Estimates for ideal, clean interfaces

Fm-3m Cu(100) covered by Pnma Cr3C(001) by ML-predicted r²SCAN+rVV10 => separation work 4.22 J/m^2
P63/m Si3N4(10-10) covered by Cmcm ScGe2(021) by ML-predicted r²SCAN+rVV10 (remark: this method failed a lab check: work of separation) => separation work 1.9 J/m^2
Fm-3m La(100) on I4/m Ti5Te4(110) by ML-predicted r²SCAN+rVV10 => separation work 1.63 J/m^2
I-42d MgGeP2(100) covered by Fm-3m LiBr(110) by ML-predicted r²SCAN+rVV10 => separation work 0.57 J/m^2
P3221 SiO2(10-10) covered by P63/mmc Mg(10-10) by ML-predicted r²SCAN+rVV10 (remark: this method failed a lab check: work of separation) => separation work 2.81 J/m^2
TiSi(001) covered by Rh(001) by ML-predicted r²SCAN+rVV10 (remark: this method has passed no lab check, and failed one on pairs that react) => ideal work of separation (W_sep) 4.81 J/m^2
P63/mmc Dy(0001) covered by Pm-3m LaZn(110) by ML-predicted r²SCAN+rVV10 => separation work 2.02 J/m^2
Cmcm InPO4(011) on P-3m1 CaMg2As2(0001) by ML-predicted r²SCAN+rVV10 => separation work 1.36 J/m^2
Fm-3m CaO(100) covered by P63/mmc Tm(10-11) by ML-predicted r²SCAN+rVV10 (remark: this method failed a lab check: work of separation) => separation work 1.2 J/m^2
P63mc AlN(11-20) covered by P4/mmm MnIr(112) by ML-predicted r²SCAN+rVV10 (remark: this method failed a lab check: work of separation) => separation work 2.34 J/m^2
KBr(001) covered by Fe(110) by ML-predicted r²SCAN+rVV10 (remark: this method failed a lab check: a work of adhesion's change between two substrates) => ideal work of separation (W_sep) 0.43 J/m^2
P-421c Pd4S(001) covered by Pm-3m ScAl3(100) by ML-predicted r²SCAN+rVV10 => separation work 4.53 J/m^2
Im-3m Fe(100) covered by P42/mnm IrO2(100) by ML-predicted r²SCAN+rVV10 => separation work 3.65 J/m^2
Pnma Ir2Si(001) covered by Fm-3m HfB12(100) by ML-predicted r²SCAN+rVV10 => separation work 4.01 J/m^2
Fm-3m K2PtCl6(110) covered by Fm-3m CaF2(110) by ML-predicted r²SCAN+rVV10 => separation work 0.22 J/m^2
R-3m Ba3P2O8(01-15) on P63/mmc WS2(0001) by ML-predicted r²SCAN+rVV10 => separation work 0.39 J/m^2